Machine-learning estimates, not calculations

estimated r²SCAN+rVV10 predicts that Im-3m Ta(100) on Pm-3m Ti3AlN(110) has an interfacial work of separation of 4.56 J m⁻².

estimated r²SCAN+rVV10 predicts that R-3m RbTmO2(0001) on P-6m2 InSe(0001) has an interfacial work of separation of 0.28 J m⁻².

estimated r²SCAN+rVV10 predicts that hexagonal Sm(0001) on top of monoclinic Nb6C5(110) has an interfacial work of separation of 3.4 J m⁻².

estimated r²SCAN+rVV10 predicts that tetragonal Sr2ZnN2(110) on top of tetragonal Sr4P2O(001) has an interfacial work of separation of 1.05 J m⁻².

estimated r²SCAN+rVV10 predicts that orthorhombic Ru4Si3(001) on top of orthorhombic Cr3C(011) has an interfacial work of separation of 4.95 J m⁻².

estimated r²SCAN+rVV10 gives Ia-3 Lu2O3(100) on Aea2 Si2CN4(100) an interfacial work of separation of 1.82 J m⁻².

estimated r²SCAN+rVV10 predicts that cubic TmAu(110) on top of trigonal Ge2As2Te5(0001) (remark: this method failed a lab check: work of separation) has an interfacial work of separation of 1.64 J m⁻².

estimated r²SCAN+rVV10 predicts that cubic CoSi(111) on top of rhombohedral Ca2Pt3O8(0001) (remark: this method failed a lab check: work of separation) has an interfacial work of separation of 1.94 J m⁻².

estimated r²SCAN+rVV10 predicts that rhombohedral KDyS2(0001) on top of cubic Si(111) has an interfacial work of separation of 0.45 J m⁻².

estimated r²SCAN+rVV10 predicts that tetragonal WB(001) on top of hexagonal Os(0001) has an interfacial work of separation of 5.31 J m⁻².

estimated r²SCAN+rVV10 gives orthorhombic YGe3(010) on top of cubic Li2S(110) (remark: this method failed a lab check: work of separation) an interfacial work of separation of 1.14 J m⁻².

estimated r²SCAN+rVV10 gives Pm-3m SrHg(111) on 4H SiC(11-20) (remark: this method failed a lab check: work of separation) an interfacial work of separation of 1.83 J m⁻².

estimated r²SCAN+rVV10 predicts that W(110) (Im-3m) on top of tetragonal Dy2O2Te(101) (remark: this method failed a lab check: work of separation) has an interfacial work of separation of 1.7 J m⁻².

estimated r²SCAN+rVV10 gives a Co(0001) coating on LaScO3(001) (remark: this method failed a lab check: a work of adhesion's change between two substrates) an interfacial work of separation of 1.54 J m⁻².

estimated r²SCAN+rVV10 gives cubic Ca2Ta2O7(110) on top of rhombohedral RbSmO2(10-14) an interfacial work of separation of 0.91 J m⁻².

estimated r²SCAN+rVV10 predicts that hexagonal ScB2(0001) on top of tetragonal CoSn2(101) has an interfacial work of separation of 2.71 J m⁻².

estimated r²SCAN+rVV10 predicts that hexagonal Pt2Si3(0001) on top of cubic Li(110) has an interfacial work of separation of 2.31 J m⁻².

estimated r²SCAN+rVV10 gives orthorhombic Zr2Se(100) on top of orthorhombic PtSi(101) an interfacial work of separation of 2.21 J m⁻².

estimated r²SCAN+rVV10 predicts that tetragonal InBi(102) on top of cubic LaRu2(111) has an interfacial work of separation of 2.17 J m⁻².

estimated r²SCAN+rVV10 gives a CuZn(110) coating on B-terminated ScB2(11−21) (remark: this method has passed no lab check, and failed one on pairs that react) an interfacial work of separation of 3.2 J m⁻².

estimated r²SCAN+rVV10 gives hexagonal ThNi2(10-10) on top of orthorhombic K2S3(110) (remark: this method failed a lab check: work of separation) an interfacial work of separation of 1.7 J m⁻².

estimated r²SCAN+rVV10 gives cubic CoAl(110) on top of hexagonal Hf2S(0001) an interfacial work of separation of 4.17 J m⁻².

estimated r²SCAN+rVV10 gives P63/mcm Zr5Al3C(0001) on Pm-3m FeNi3(111) an interfacial work of separation of 3.84 J m⁻².

estimated r²SCAN+rVV10 predicts that hexagonal Zr5Si3(10-10) on top of cubic LiBr(110) (remark: this method failed a lab check: work of separation) has an interfacial work of separation of 0.87 J m⁻².